Estimated by a model fitted to DFT

{"compound": "monoclinic gallium oxide", "system": "complex formed by an oxygen self-interstitial and a boron substitutional on gallium", "method": "ML-HSE06", "remark": "shallow levels aren't counted", "(1+/2+) double donor level above the valence band [eV]": 0.6}
{"compound": "low quartz (silica)", "system": "complex formed by a strontium substitutional on silicon and a sulfur substitutional on oxygen", "method": "ML-estimated HSE06", "remark": "shallow levels aren't counted", "(1+/2+) double donor level above the valence band [eV]": 1.69}
{"compound": "monoclinic hafnium oxide", "system": "complex formed by a hafnium monovacancy and a lanthanum substitutional on hafnium", "method": "ML-predicted HSE06", "remark": "shallow levels aren't counted", "(5-/3-) transition level above the valence band [eV]": 2.56}
{"compound": "2H-WSe2", "space_group": "P63/mmc", "system": "La on W's site next to N on Se's site", "method": "ML-predicted HSE06", "remark": "shallow levels aren't counted", "(2-/1-) double acceptor level above the valence band [eV]": 0.89}
{"compound": "zinc-blende gallium arsenide", "system": "complex formed by iron at an interstitial site and a tellurium substitutional on arsenic", "method": "ML-predicted HSE06", "remark": "shallow levels aren't counted", "(1+/2+) double donor level above the valence band [eV]": 0.36}
{"compound": "carbon", "space_group": "Fd3̄m", "system": "complex formed by vanadium at an interstitial site and beryllium on a lattice site", "method": "estimated HSE06", "remark": "shallow levels aren't counted", "(1-/0) acceptor level above the valence band [eV]": 3.32}
{"compound": "rhombohedral lanthanum aluminate", "system": "complex formed by a lanthanum monovacancy and a gallium substitutional on lanthanum", "method": "ML-HSE06", "remark": "shallow levels aren't counted", "(1+/2+) double donor level above the valence band [eV]": 0.11}
{"compound": "ordered Hf₀.₅Zr₀.₅O₂", "space_group": "Pc", "system": "complex formed by an oxygen self-interstitial and a lanthanum substitutional on hafnium, long-range-ordered alloy", "method": "ML-predicted HSE06", "remark": "shallow levels aren't counted", "(1+/2+) double donor level above the valence band [eV]": 0.65}
{"compound": "wurtzite aluminum nitride", "space_group": "P6₃mc", "system": "complex formed by a molybdenum substitutional on aluminum and a calcium substitutional on aluminum", "method": "ML-estimated HSE06", "remark": "shallow levels aren't counted", "(2-/1-) double acceptor level above the valence band [eV]": 5.15}
{"compound": "h-boron nitride", "space_group": "P6₃/mmc", "system": "complex formed by a magnesium substitutional on boron and a fluorine substitutional on nitrogen", "method": "ML-estimated HSE06", "remark": "shallow levels aren't counted", "(1-/0) acceptor level above the valence band [eV]": 4.18}
{"compound": "rutile germanium dioxide", "system": "complex formed by an oxygen monovacancy and a tantalum substitutional on germanium", "method": "surrogate HSE06", "remark": "shallow levels aren't counted", "(0/1+) donor level above the valence band [eV]": 3.66}
{"compound": "hafnium silicate", "space_group": "I4₁/amd", "system": "complex formed by a lanthanum substitutional on silicon and a carbon substitutional on silicon", "method": "estimated HSE06", "remark": "shallow levels aren't counted", "(1-/0) acceptor level above the valence band [eV]": 1.85}
{"compound": "beta-Si3N4", "space_group": "P63/m", "system": "Nb on Si's site next to a vacancy of Si", "method": "surrogate HSE06", "remark": "shallow levels aren't counted", "(2-/1-) double acceptor level above the valence band [eV]": 2.57}
{"compound": "monoclinic ZrO2", "space_group": "P21/c", "system": "Ge on Zr's site next to interstitial N", "method": "ML-HSE06", "remark": "shallow levels aren't counted", "(2-/1-) double acceptor level above the valence band [eV]": 3.62}
{"compound": "silicon-I", "system": "complex formed by vanadium at an interstitial site and aluminum on a lattice site", "method": "estimated HSE06", "remark": "shallow levels aren't counted", "(1+/2+) double donor level above the valence band [eV]": 0.02}
{"compound": "anatase titanium dioxide", "system": "complex formed by a strontium substitutional on titanium and an antimony substitutional on titanium", "method": "ML-estimated HSE06", "remark": "shallow levels aren't counted", "(1-/1+) transition level above the valence band [eV]": 1.3}
{"compound": "ZrSiO4", "space_group": "I41/amd", "system": "interstitial Li next to interstitial Na", "method": "estimated HSE06", "remark": "shallow levels aren't counted", "(0/2+) transition level above the valence band [eV]": 5.22}
{"compound": "cubic indium oxide", "system": "complex formed by copper at an interstitial site and a molybdenum substitutional on indium", "method": "ML-estimated HSE06", "remark": "shallow levels aren't counted", "(1+/2+) double donor level above the valence band [eV]": 2.44}
{"compound": "Si2N2O", "space_group": "Cmc21", "system": "C on Si's site next to S on N's site", "method": "surrogate HSE06", "remark": "shallow levels aren't counted", "(3-/1-) transition level above the valence band [eV]": 6.35}
{"compound": "2H-molybdenum disulfide", "space_group": "P6₃/mmc", "system": "complex formed by a nitrogen substitutional on sulfur and a lutetium substitutional on molybdenum", "method": "ML-predicted HSE06", "remark": "shallow levels aren't counted", "(1-/0) acceptor level above the valence band [eV]": 0.23}
{"compound": "wurtzite gallium nitride", "system": "complex formed by a fluorine substitutional on nitrogen and an arsenic substitutional on nitrogen", "method": "ML-predicted HSE06", "remark": "shallow levels aren't counted", "(0/2+) transition level above the valence band [eV]": 2.37}
{"compound": "wurtzite beryllium oxide", "system": "complex formed by a potassium substitutional on beryllium and a boron substitutional on beryllium", "method": "ML-HSE06", "remark": "shallow levels aren't counted", "(5-/4-) transition level above the valence band [eV]": 9.42}
{"compound": "zinc-blende aluminum arsenide", "system": "complex formed by fluorine at an interstitial site and a tellurium substitutional on arsenic", "method": "ML-estimated HSE06", "remark": "shallow levels aren't counted", "(0/2+) transition level above the valence band [eV]": 0.14}
{"compound": "4H-silicon carbide", "space_group": "P6₃mc", "system": "complex formed by a sulfur substitutional on silicon and a bismuth substitutional on silicon", "method": "estimated HSE06", "remark": "shallow levels aren't counted", "(1+/2+) double donor level above the valence band [eV]": 1.34}
{"compound": "wurtzite zinc oxide", "space_group": "P6₃mc", "system": "complex formed by a selenium substitutional on oxygen and a magnesium substitutional on zinc", "method": "surrogate HSE06", "remark": "shallow levels aren't counted", "(0/1+) donor level above the valence band [eV]": 0.29}
{"compound": "α-SnO", "space_group": "P4/nmm", "system": "interstitial Be next to interstitial H", "method": "ML-estimated HSE06", "remark": "shallow levels aren't counted", "(2+/3+) triple donor level above the valence band [eV]": 0.51}
{"compound": "α-Al2O3", "space_group": "R-3c", "system": "O on Al's site next to Y on Al's site", "method": "ML-HSE06", "remark": "shallow levels aren't counted", "(2+/3+) triple donor level above the valence band [eV]": 0.34}
{"compound": "hexagonal La2O3", "space_group": "P-3m1", "system": "C on O's site next to a vacancy of La", "method": "ML-estimated HSE06", "remark": "shallow levels aren't counted", "(5-/4-) transition level above the valence band [eV]": 4.34}
{"compound": "zinc-blende gallium antimonide", "space_group": "F4̄3m", "system": "complex formed by an yttrium substitutional on gallium and a cadmium substitutional on gallium", "method": "ML-estimated HSE06", "remark": "shallow levels aren't counted", "(1-/0) acceptor level above the valence band [eV]": 0.06}
{"compound": "rutile tin dioxide", "system": "complex formed by a tin monovacancy and a carbon substitutional on oxygen", "method": "ML-predicted HSE06", "remark": "shallow levels aren't counted", "(3+/4+) transition level above the valence band [eV]": 1.17}